Properties predicted by machine learning for possibly hypothetical materials:

Crystal, Method, Remark, Result
junction between AlSb and InAlAs (In content 25%) on In0.375Al0.625As(001), ML-HSE06 + spin-orbit coupling, this method failed a lab check, valence band lineup (AlSb measured from In0.25Al0.75As) 0.92 eV
junction between β-Al0.25In0.25Ga1.5O3 and β-(In0.625Ga0.375)2S3 on β-Ga2O3(001), an ML model of a dielectric-dependent hybrid + spin-orbit coupling, this method failed a lab check, valence band lineup (β-Al0.25In0.25Ga1.5O3 measured from β-In1.25Ga0.75S3) -0.14 eV